formula, symmetry, method, hole effective mass along the c axis [m_0]
ordered KBa0.375Sr0.5Ca0.125Sb, "P2_1/c, monoclinic", ML-r2SCAN+rVV10, 1.76
C34H24F6MnN4O8, "P-1, triclinic", ML-r2SCAN+rVV10, 10.1
MgLuRbO3, "Cmcm, orthorhombic", ML-r2SCAN+U, 3.5
Pt3MnO8, "R-3m, rhombohedral", ML-r2SCAN+rVV10, 7.6